Values estimated by a neural network for materials that may not exist (not first-principles results)

Li2SrNb2O7 (space group I4/mmm)
functional: ML-r²SCAN
electron effective mass: 0.48 m_e

Na2W2O7 (space group P-1)
functional: ML-r²SCAN
electron effective mass: 5.8 m_e

BaSnTeO6 (space group P-31c)
functional: ML-r²SCAN
electron effective mass: 0.47 m_e

BaMnF6 (space group R-3m)
functional: ML-r²SCAN+U
electron effective mass: 4.8 m_e

SnInS3 (space group P1)
functional: ML-r²SCAN+rVV10
electron effective mass: 0.59 m_e

BaCaLaPaS6 (space group P-6)
functional: ML-r²SCAN+rVV10
electron effective mass: 9.7 m_e

TlErPo2Se6 (space group P21)
functional: ML-r²SCAN+rVV10
electron effective mass: 0.34 m_e

PtSeS (space group P3m1)
functional: ML-r²SCAN
electron effective mass: 0.41 m_e

BiScTe3 (space group P2_1/m)
functional: ML-r²SCAN+rVV10
electron effective mass: 0.65 m_e

Sn4O7 (space group P4_2/m)
functional: ML-r²SCAN
electron effective mass: 0.38 m_e

Na2NiF5 (space group Imm2)
functional: ML-r²SCAN
electron effective mass: 5.1 m_e

Lu2TiCu6O12 (space group Pm)
functional: ML-r²SCAN+U
electron effective mass: 1.85 m_e